Task: estimate the ML-r2SCAN result for Li3NbSe4 (space group P-43m).
Answer: rigidity modulus 4.71 GPa